ML estimates (not first-principles results).

[ML-r²SCAN+rVV10] Se8H28Cl8N4O2Sn [No. 2]: hole effective mass m_p* = 6.9 m₀
[ML-r²SCAN] ordered Sr0.5Ba0.5CrO4 [No. 119]: hole effective mass m_p* = 5.3 m₀